# A fitted model's guesses for possibly hypothetical materials (not first-principles results)

Q: What does ML-r²SCAN give for Li5Cr3Fe2C10O30 in R-3, no. 148?
A: The predicted direct band gap is 1.2 eV.

Q: What does ML-HSE06 give for K2(N3)I in P4/mbm, no. 127?
A: The predicted direct band gap is 5.3 eV.

Q: What does ML-r2SCAN+rVV10 give for Rb4CePu3S8 in R-3m, no. 166?
A: The predicted direct band gap is 0.4 eV.

Task: estimate the ML-HSE06 result for Ca2ErNbO6 in C2 (remark: 4f levels left out).
Answer: predicted direct band gap 5.3 eV

Q: What does ML-r²SCAN give for Na4CuF6 in P4/mnc, no. 128?
A: The predicted direct band gap is 1.4 eV.

Q: What does ML-HSE06 give for BiInSiO5 in P21/c?
A: The predicted direct band gap is 4.8 eV.

Task: estimate the ML-HSE06 result for SiPBrF10 in P-1, no. 2.
Answer: predicted direct band gap 5.3 eV

Q: What does ML-PBEsol give for PbB3O6 in Pa-3, no. 205?
A: The predicted direct band gap is 1.4 eV.

Task: estimate the ML-r²SCAN result for K3AsO4 in P63, no. 173.
Answer: predicted direct band gap 4.3 eV

Task: estimate the ML-r2SCAN+rVV10 result for Ga2GeO5 in Pnma, no. 62.
Answer: predicted direct band gap 3.4 eV

Task: estimate the ML-r2SCAN+U result for CuSc3O6 in Imma, no. 74.
Answer: predicted direct band gap 1.1 eV

Q: What does ML-r²SCAN give for YBiS in Pnma?
A: The predicted direct band gap is 0.6 eV.